Values estimated by a neural network

When the (0001) face of Ti2SiTe2 in R-3m, rhombohedral is calculated with ML-r2SCAN+rVV10, the workfunction is 5.1 eV. We ran ML-r²SCAN on TeMo3Pb4O20 in C2/c, monoclinic and found that its r2SCAN-BTE orientationally averaged lattice thermal conductivity at 300 K in the isotopically pure limit is 1.5 W/m·K. When La3In2Ag3Pd2 in Cmcm, orthorhombic is calculated with ML-r²SCAN, the bulk modulus is 73 GPa. We ran ML-r²SCAN on Mg2ZrTa2N6 in C2/c and found that its me* is 0.6 m_0. When Gd12Nb3PO28 in C2/m, monoclinic is calculated with ML-r²SCAN, the effective hole mass is 7 m_0. We ran ML-r2SCAN+rVV10 with HSE06 band edges on I4_1/amd ScPO4 (100) grown on P6_3/mmc MoS2 (0001) and found that its barrier height for holes going from ScPO4 to MoS2 is -3.3 eV. We ran ML-r2SCAN+rVV10 on Ca2GeTeSe2 in C2/m, monoclinic and found that its effective hole mass is 0.9 m_0. We ran an ML model of a learned potential on melt-quenched amorphous Ge–As–Te–Se (12 at.% Ge, 6 at.% As, 63 at.% Te and 19 at.% Se) and found that its mass density ρm is 5.2 g/cm^3. We ran ML-r²SCAN on NaSr2SbF10 in Cmcm, orthorhombic and found that its formation enthalpy is -3.4 eV atom⁻¹. We ran ML-HSE on Ce7PuBr18F9 in Cmmm, orthorhombic and found that its estimated band gap is 0.1 eV. When NaLa8Ta4S17 in I4/mmm is calculated with ML-HSE, the estimated band gap is 0.0 eV. When Y9Zr2In15Ir in P2_1/m, monoclinic is calculated with ML-r²SCAN, the bare plasma frequency ωpl is 2.2 eV. We ran ML-r2SCAN+D3 on melt-quenched amorphous Ga–Se (24 at.% Ga and 76 at.% Se) (remark: a learned potential made the glass) and found that its E_form is -0.3 eV atom⁻¹. When I vacancy in Rb2(OH)I in Pnma is calculated with ML-HSE (remark: further charges may be stable), the (0/-1) thermodynamic transition level above the valence band edge is 4.8 eV. We ran ML-r2SCAN with HSE06 band edges on Si (001) with a CaPb3 overlayer (remark: this method failed a lab check) and found that its Schottky barrier height for electrons is 0.3 eV. We ran ML-r2SCAN+rVV10 with HSE06 band edges on Pm-3m MgAu (110)/Fm-3m BaTe (100) (remark: this method failed a lab check) and found that its Schottky barrier height for electrons is 0.5 eV. When melt-quenched amorphous AlSiYOx (Al:Si:Y = 55:32:13) is calculated with ML-r²SCAN (remark: a learned potential made the glass), the E_form is -3.1 eV atom⁻¹. When Ir (001) on a LiNbO3 (11−20) (lithium niobate type) substrate is calculated with ML-r2SCAN+rVV10 with HSE06 band edges, the Schottky barrier height for electrons is 1.5 eV. We ran ML-r²SCAN on YGaOS2 in P-1, triclinic (remark: without LO-TO splitting) and found that its highest optical phonon frequency at Γ is 636 1/cm. When the (100) surface of LaFeO3 in Pnma is calculated with ML-r²SCAN, the E_vac − E_VBM is 5.3 eV. We ran ML-r2SCAN+rVV10 on melt-quenched amorphous La-O-N (N/(N+O) = 0.77) (remark: a learned potential made the glass) and found that its E_form is -1.9 eV atom⁻¹. We ran ML-r2SCAN+U on Ac2CoGeO6 in C2/m and found that its me* is 4 m_0. When LaMg3N3 in C2/m, monoclinic is calculated with ML-r²SCAN, the effective hole mass is 1.2 m_0. We ran ML-r²SCAN on Na3Lu2Ag6BiO9 in P6_3, hexagonal and found that its r2SCAN-BTE orientationally averaged lattice thermal conductivity at 300 K in the isotopically pure limit is 1.3 W/m·K. We ran ML-r²SCAN on Ti4Hf2Al3 in C2/m and found that its bare plasma frequency ωpl is 2.0 eV. When Pd4ZnBi in C2/m is calculated with ML-r²SCAN, the bare plasma frequency ωpl is 5.5 eV. When ScNi2Ga on GaAs(001) is calculated with ML-r2SCAN with HSE06 band edges (remark: this method failed a lab check), the Schottky barrier height for electrons is 0.3 eV. When BaTb2MgO5 in R3c, rhombohedral is calculated with ML-r²SCAN, the me* is 1.0 m_0. We ran ML-r²SCAN on ordered Zr0.5Ti0.5In2 in P-4n2, tetragonal and found that its modulus of rigidity is 51 GPa. We ran ML-HSE on amorphous Ti79Al21 oxynitride with 24% N (remark: a learned potential made the glass) and found that its estimated bandgap energy with band tails included is 3.0 eV. We ran ML-r²SCAN on Ti3VIn2N2 in P3m1, trigonal and found that its estimated band gap is 0.0 eV. When Ag7InAl4 in R32, rhombohedral is calculated with ML-r²SCAN, the formation enthalpy is 0.0 eV atom⁻¹.